Surrogate-model predictions

Calculations on the F interstitial and an extra C atom between lattice sites on neighbouring sites in ferroelectric orthorhombic HfO2 with ML-HSE06 yield a Fermi-level-dependent binding energy at mid-gap of 1.17 eV.